Compound & Symmetry & Theory & Result \\
\hline
Ba3GeAs4 & Pmmn & ML-DFT (r2SCAN) & mean phonon frequency 117 cm-1 \\
monoclinic Rb$_{3}$BO$_{3}$ & C2/m & ML-r2SCAN+rVV10 shifted to the HSE06 gap & onset of direct absorption at 10 per μm 6.17 eV \\